compound	symmetry	method	E_vac − EF [eV]
C₄MoZr₃ (101̄0) surface	P6₃/mmc	ML-r2SCAN meta-GGA	3.44